Estimated by a model fitted to DFT

Task: estimate the surrogate HSE06 result for a substitutional zinc impurity at the aluminum site paired with a substitutional iron impurity at the aluminum site (ZnAl–FeAl) in α-alumina.
Answer: pairing energy ((Fe_{Al}-Zn_{Al})^× from Fe_{Al}^• + Zn_{Al}′, energy cost of separating the pair) 0.69 eV

Q: What does ML-predicted HSE06 give for a substitutional lithium impurity at the hafnium site paired with a substitutional fluorine impurity at the oxygen site (LiHf–FO) in monoclinic hafnium oxide [P2_1/c] (remark: shallow levels aren't counted)?
A: The transition level ε(0/2−) measured down from the CBM is 4.19 eV.

Task: estimate the ML-estimated HSE06 result for a substitutional hydrogen impurity at the carbon site paired with a substitutional boron impurity at the silicon site (HC–BSi) in 4H-silicon carbide (remark: shallow levels aren't counted).
Answer: transition level ε(+/0) measured down from the CBM 2.82 eV